Estimated by a model fitted to DFT

Task: estimate the ML-estimated r2SCAN+rVV10 result for the Co(0001)–Ti-ended Ti2GaC(0001) interface (remark: this method has passed no lab check, and failed one on pairs that react).
Answer: W_sep 4.9 J m-2

Q: What does ML-estimated r2SCAN+rVV10 give for P63/mcm Zr5Si3(10-11) on Fm-3m SnTe(111) (remark: this method failed a lab check: work of separation)?
A: The W_sep is 2.17 J m-2.

Q: What does ML-estimated r2SCAN+rVV10 give for a film of cubic C(100) on LaNbO4(22-1)?
A: The W_sep is 1.76 J m-2.

Q: What does ML-estimated r2SCAN+rVV10 give for a film of TbMg(100) on Zr3Al3C5(0001)?
A: The W_sep is 2.59 J m-2.

Task: estimate the ML-estimated r2SCAN+rVV10 result for a film of Ba3P2O8(0001) on YScO3(110).
Answer: W_sep 1.25 J m-2

Task: estimate the ML-estimated r2SCAN+rVV10 result for Pm-3m YZn(110) on Cmcm Nb2B3(010).
Answer: W_sep 3.15 J m-2

Task: estimate the ML-estimated r2SCAN+rVV10 result for a film of CuTe(001) on ZnO(10-10) (remark: this method failed a lab check: work of separation).
Answer: W_sep 0.42 J m-2

Q: What does ML-estimated r2SCAN+rVV10 give for a film of Os(10-10) on Cr3C2(001)?
A: The W_sep is 6.02 J m-2.

Q: What does ML-estimated r2SCAN+rVV10 give for the Hf(0001)–VB(101) interface (remark: this method has passed no lab check, and failed one on pairs that react)?
A: The W_sep is 4.56 J m-2.

Task: estimate the ML-estimated r2SCAN+rVV10 result for Pa-3 PtAs2(100) on Pnnm RuP2(101).
Answer: W_sep 3.03 J m-2

Q: What does ML-estimated r2SCAN+rVV10 give for a film of Na(111) on CoAl(100)?
A: The W_sep is 1.47 J m-2.

Task: estimate the ML-estimated r2SCAN+rVV10 result for I41/amd Sn(100) on P21/c As2Se3(010) (remark: this method failed a lab check: work of separation).
Answer: W_sep 0.41 J m-2

Task: estimate the ML-estimated r2SCAN+rVV10 result for a film of CuAl2(211) on GdSb(100).
Answer: W_sep 1.58 J m-2

Task: estimate the ML-estimated r2SCAN+rVV10 result for a film of Ti3O(0001) on LiO(0001) (remark: this method failed a lab check: work of separation).
Answer: W_sep 11.94 J m-2

Task: estimate the ML-estimated r2SCAN+rVV10 result for a film of Fe3Al(100) on InGaAs2(112) [zincblende (110)] (remark: this method failed a lab check: work of separation).
Answer: W_sep 2.2 J m-2

Task: estimate the ML-estimated r2SCAN+rVV10 result for a film of InBi(001) on TiAl3(101).
Answer: W_sep 1.39 J m-2

Task: estimate the ML-estimated r2SCAN+rVV10 result for C2/m Ti8Se3(001) on Fm-3m Li2S(110) (remark: this method failed a lab check: work of separation).
Answer: W_sep 0.98 J m-2

Q: What does ML-estimated r2SCAN+rVV10 give for Fd-3m C(111) on P42/mnm GeO2(101)?
A: The W_sep is 5.34 J m-2.

Task: estimate the ML-estimated r2SCAN+rVV10 result for Pm-3m HfRu(110) on I4122 CdAs2(100) (remark: this method failed a lab check: work of separation).
Answer: W_sep 2.52 J m-2

Task: estimate the ML-estimated r2SCAN+rVV10 result for a film of Ti(0001) on LaZn(110).
Answer: W_sep 2.8 J m-2

Task: estimate the ML-estimated r2SCAN+rVV10 result for a film of V3Sn(100) on Sr2Ge(100) (remark: this method failed a lab check: work of separation).
Answer: W_sep 1.68 J m-2

Q: What does ML-estimated r2SCAN+rVV10 give for a film of TiB(210) on Au(100)?
A: The W_sep is 3.06 J m-2.

Task: estimate the ML-estimated r2SCAN+rVV10 result for a film of Yb(111) on Nb2Se(100).
Answer: W_sep 1.68 J m-2

Task: estimate the ML-estimated r2SCAN+rVV10 result for a film of Ru(10-10) on RbLuO2(0001) (remark: this method failed a lab check: work of separation).
Answer: W_sep 0.65 J m-2